# Properties predicted by machine learning

Crystal & Space group & System & Method & Remark & Result \\
\hline
cubic PbS(110) covered by orthorhombic LiB$_3$O$_5$(100), fit 2 & - & - & ML-r2SCAN+rVV10 & this method failed a lab check & interfacial work of separation 0.4 J/m² \\
BO$_{1.09}$N$_{0.27}$ gate dielectric on GaAs & - & - & ML-r2SCAN with hybrid band edges & a learned potential made the glass; this method failed a lab check & conduction band offset (insulator relative to the semiconductor) 4.0 eV \\
trigonal ordered Te$_{0.5}$S$_{1.5}$Pt & P$\bar{3}$m1, trigonal & - & ML-r²SCAN & - & predicted VBM–CBM gap 0.1 eV \\
monoclinic LaNbO$_4$ & C2/c, monoclinic & - & ML-HSE & - & predicted VBM–CBM gap 5.4 eV \\
monoclinic PdAuNbTe$_6$ (111) surface & P2$_1$/m, monoclinic & - & ML-r²SCAN & - & workfunction 4.9 eV \\
triclinic Ge$_{15}$VO$_{32}$ & P1, triclinic & - & ML-r2SCAN+U & without LO-TO splitting & ω$_{max}$(Γ) 924 cm-1 \\
monoclinic LiMgCdGaO$_4$ & P2/m, monoclinic & temperature: 300 & ML-r²SCAN & - & r2SCAN-BTE orientationally averaged lattice thermal conductivity at 300 K in the isotopically pure limit 6 W/(m K) \\
monolayer SnSe on TiS2 & - & - & ML-r2SCAN+rVV10 & - & unrelaxed work of separation W$_{sep}$ 0.4 J/m² \\
Si0.65625Ge0.34375/In0.3125Ga0.6875P on Si0.75Ge0.25(001) & - & - & ML-HSE06 + spin-orbit coupling & this method failed a lab check & valence-band edge of the first layer above that of the second layer 0.3 eV \\
Th5SbTe4 & Immm & (010) surface & ML-RPBE & - & DFT (RPBE) adsorption energy for N* -1.3 eV \\
Fm-3m Na2S(111) on R-3m CuRhO2(01-12) & - & - & ML-r2SCAN+rVV10 with HSE06 band edges & - & valence-band edge of the film above that of the substrate -0.9 eV \\
amorphous Ge20Si6Se55Te19 & - & - & ML-r2SCAN+D3 & a learned potential made the glass & E$_{form}$ -0.1 eV/atom \\